Estimates for ideal, clean interfaces

AlB2-type YSi2 (10-11) on rock-salt KF (100) | ML-predicted r2SCAN+rVV10 (remark: this method failed a lab check: work of separation) | work of separation: 0.41 J/m²
Sr-terminated SrZrO3 (101) with a Co (0001) overlayer | ML-predicted r2SCAN+rVV10 (remark: this method failed a lab check: a work of adhesion's change between two substrates) | work of separation: 1.38 J/m²
tetragonal NbTe4 (100) on cubic Ag2O (110) | ML-predicted r2SCAN+rVV10 (remark: this method failed a lab check: work of separation) | work of separation: 1.04 J/m²
orthorhombic Nb2C (100) on M-LiTa3O8 (110) | ML-predicted r2SCAN+rVV10 (remark: this method failed a lab check: work of separation) | work of separation: 1.71 J/m²
cubic CoAl (111) on orthorhombic PdGe (111) | ML-predicted r2SCAN+rVV10 | work of separation: 4 J/m²
rhombohedral Bi3Se4 (0001) on orthorhombic PbCl2 (001) | ML-predicted r2SCAN+rVV10 (remark: this method failed a lab check: work of separation) | work of separation: 0.31 J/m²
B2 YAg (111) on tetragonal AgGaS2 (101) | ML-predicted r2SCAN+rVV10 (remark: this method failed a lab check: work of separation) | work of separation: 2.61 J/m²
L10 MnPt (110) on cubic FeCo (110) | ML-predicted r2SCAN+rVV10 | work of separation: 4.06 J/m²